Predictions of a model fitted to DFT for possibly hypothetical materials (not calculations)

When Sr2Y2O5 in Ima2 is calculated with ML-DFT-HSE06, the predicted band gap E_g is 4.32 eV.
We ran ML-DFT-HSE06 on NaCa2LaSe4 in P2/m and found that its predicted band gap E_g is 2.49 eV.
We ran ML-DFT-HSE06 on K2OsBr4F2 in I4/mmm and found that its predicted band gap E_g is 2.04 eV.
When RbHICl in Pm is calculated with ML-DFT-HSE06, the predicted band gap E_g is 5.08 eV.